Crystal  Space group  System  Method  Remark  Transition level ε(−/0) measured from the VBM [eV]
indium gallium nitride (InGa2N3)  #36  V_In center  ML-r²SCAN with HSE06 band edges  further charges may be stable  1.31
scheelite zirconium germanate  -  Nb_Zr center  ML-DFT-HSE06  further charges may be stable  5.47
Ca6PN2I3  C2/m  interstitial N  ML-r²SCAN with HSE06 band edges  further charges may be stable  1.75
minrecordite (CaZn(CO3)2)  -  Li_Zn center  ML-DFT-HSE06  further charges may be stable  0.58
olivine magnesium orthogermanate  -  Li_Mg center  ML-DD-RSH-CAM  further charges may be stable  2.68
calcium pyrotantalate  #12  W_Ta center  ML-r²SCAN with HSE06 band edges  further charges may be stable  5.28
erbium(III) sulfide  #62  Er_i center  ML-DFT-HSE06  further charges may be stable; 4f levels left out  1.92
Ba5Se4S  Immm  N on Se's site  ML-DFT-HSE06  further charges may be stable  1.87
cesium sodium scandium fluoride (Cs2NaScF6)  #225  S_F center  ML-DFT-HSE06  further charges may be stable  5.15
polar orthorhombic hafnium oxide  #29  Nb_Hf center  ML-DFT-HSE06  further charges may be stable  4.23
ordered GaAs0.25P0.75  #215  Mn_Ga center  ML-DFT-HSE06  further charges may be stable  0.21
Ca3Sn6Te2Se4S3  #81  Al_Sn center  ML-DFT-HSE06  further charges may be stable  0.65
tungsten dinitride  #227  Ta_W center  ML-DFT-HSE06  further charges may be stable  0.29
orthorhombic zinc tantalate  -  N_O center  ML-r²SCAN with HSE06 band edges  further charges may be stable  1.72
magnesium dititanate  #63  Li_Mg center  ML-r²SCAN with HSE06 band edges  further charges may be stable  1.08
AgGaTe2  I-42d  Ga on Te's site  ML-DFT-HSE06  further charges may be stable  0.61
strontium zinc arsenide (SrZn2As2)  #62  Zn_As center  ML-r²SCAN with HSE06 band edges  further charges may be stable  0.41
Bi6TeO12  R-3  interstitial O  ML-DFT-HSE06  further charges may be stable  1.23
barium yttrium telluride (BaY2Te4)  #62  V_Ba center  ML-DFT-HSE06  further charges may be stable  0.09
silver hafnium fluoride (Ag3HfF7)  #8  V_Ag center  ML-DFT-HSE06  further charges may be stable  0.92
strontium zinc fluoride (SrZnF4)  #36  Ir_Zn center  ML-DD-RSH-CAM  further charges may be stable  9.07
niobium trisulfide  #14  N_S center  ML-r²SCAN+rVV10 with HSE06 band edges  further charges may be stable  0.92
Mn2Sn2As3P  C2  As vacancy  ML-DD-RSH-CAM  further charges may be stable  0.72
KSi3As3  Pbam  interstitial As  ML-DFT-HSE06  further charges may be stable  0.95